Neural-network predictions for known or invented materials (not simulated directly):

[ML-r²SCAN] Pd3Cu3Ta40Mg2N2 (space group P-1, No. 2): resistivity ρ at 300 K = 103 μΩ-cm